Estimates, from a fitted model

Columns: ML-estimated bulk modulus [GPa]; ML-estimated formation energy [eV/atom]
Sc0.8Er0.2H2.9 80 -0.57
NdRuSbSe 90 -1.10
Er3TaS7 76 -1.92
Ni(BrO3)2 32 -0.25
PdCoSb 140 -0.31
LuY3(FeO3)4 [Pnma, No. 62] 180 -2.86
SnBrO [Pmmn] 25 -1.32
Ag6Fe5In2S13 57 -0.46